Properties predicted by machine learning:

When largely disordered BeZn on amorphous HfSiO4 is calculated with ML-DFT (r2SCAN) (remark: a learned potential made the glass), the unrelaxed work of separation is 1.66 J/m².